ZnGa$_3$ON$_3$ [P1], Li substituting for Zn ($\mathrm{Li_{Zn}}$) / ML-HSE06 (remark: further charges may be stable) / charge-state transition level (0/-) referenced to the VBM 0.61 eV
AgAl3P2Te2 [P-4m2], Te vacancy / ML-HSE06 (remark: further charges may be stable) / charge-state transition level (0/-) referenced to the VBM 0.71 eV
CuHf2O5 [C2/m], Te on Hf's site / ML-DD-RSH-CAM (remark: further charges may be stable) / charge-state transition level (0/-) referenced to the VBM 3.91 eV
SiAs4Se8 [F-43m], Sn on As's site / ML-r2SCAN+rVV10 with HSE06 band edges (remark: further charges may be stable) / charge-state transition level (0/-) referenced to the VBM 0.73 eV
In$_5$P$_3$Te$_3$ [Pmm2], P-on-Te antisite defect ($\mathrm{P_{Te}}$) / ML-r2SCAN with HSE06 band edges (remark: further charges may be stable) / charge-state transition level (0/-) referenced to the VBM 0.15 eV
Ba$_6$Y$_4$Ti$_2$Bi$_2$O$_{19}$ [P2$_1$/c], Y vacancy ($\mathrm{V_{Y}}$) / ML-r2SCAN with HSE06 band edges (remark: further charges may be stable) / charge-state transition level (0/-) referenced to the VBM 0.70 eV
ZrO$_2$ (zirconia) [P2$_1$/c], Y substituting for Zr ($\mathrm{Y_{Zr}}$) / ML-PBE0 (remark: further charges may be stable) / charge-state transition level (0/-) referenced to the VBM 0.87 eV
CsSmSiS$_4$ [P2$_1$2$_1$2$_1$], Cs vacancy ($\mathrm{V_{Cs}}$) / ML-r2SCAN+rVV10 with HSE06 band edges (remark: further charges may be stable; 4f levels left out) / charge-state transition level (0/-) referenced to the VBM 0.76 eV